Estimated by a model fitted to DFT

Formula & Method & W$_{sep}$ [J/m^2] \\
\hline
orthorhombic OsAs$_{2}$ (010) on a cubic hafnium oxide (111) substrate & ML-estimated r²SCAN+rVV10 & 0.8 \\
R-3m RbLuSe2(0001) on F-43m InP(111)A & ML-estimated r²SCAN+rVV10 & 0.3 \\